Estimates for ideal, clean interfaces

formula  method  remark  work of separation [J/m²]
FeNi (101) [P4/mmm] on TeO$_{2}$ (101) [P4$_{1}$2$_{1}$2]  ML-predicted r2SCAN+rVV10  this method failed a lab check: work of separation  1.87
GeSe (100) [Pnma] on KMgH$_{3}$ (110) [Pm-3m]  ML-predicted r2SCAN+rVV10  -  0.38